Machine-learning estimates for possibly hypothetical materials:

## AgBiS<sub>2</sub> in P3m1, no. 156
ML-r2SCAN meta-GGA results
ε<sub>s</sub>: 57.5